According to ML-DFT-r2SCAN, monoclinic As4Hg3O24V2Zr3 [C2/m] has an ε_inf of 4.04.
At the ML-HSE06, on the structure from r2SCANh level, B2O3 [Fdd2] shows an ion-clamped dielectric constant from the HSE06 hybrid functional of 2.19.
At the ML-r2SCAN+U and HSE06 level, Na3CoF6 [P21/c] shows an ε_inf of 2.08.
According to ML-DFT-HSE06, triclinic BeNdPt3S6 [P-1] has an ε_inf of 9.0.